Output of a DFT surrogate for possibly hypothetical materials

ML-HSE06 with spin–orbit coupling run on GaAs1−xSbx (x = 0.375)/Si on a (001) Si0.125Ge0.875 substrate (remark: this method failed a lab check) finished: valence-band edge of GaAs0.625Sb0.375 above that of Si = 0.61 eV
ML-r2SCAN+rVV10 run on RuAl (110)/OsO2 (101) (rutile type) (remark: this method failed a lab check) finished: W_sep = 2.99 J/m²
ML-r²SCAN run on Ir in Pd at 500 K finished: grain boundary segregation free energy = -0.14 eV
ML-HSE06 on a learned potential's paths run on InGeTe2 [No. 123], Ge vacancy hopping, ion charge: 2, path: the easiest finished: migration barrier = 1.12 eV
ML-r²SCAN run on NiHfGe3 [No. 65], paired Ge-on-Ni and Ni-on-Ge antisites, charge: 0 finished: defect formation energy E_form of a closely spaced antisite pair = 1.72 eV
ML-r2SCAN+rVV10 run on amorphous Al57Si43 oxynitride with 43% N (remark: a learned potential made the glass) finished: formation energy relative to the pure elements = -2.23 eV per atom
ML-r2SCAN+U run on EuCa2N2 [No. 12], (101) surface plane finished: workfunction = 2.47 eV
ML-r2SCAN+rVV10 with HSE06 band edges run on Pd (111)–single-layer WSi2N4 interface (remark: this method failed a lab check) finished: E_c − E_F at the interface = 1.34 eV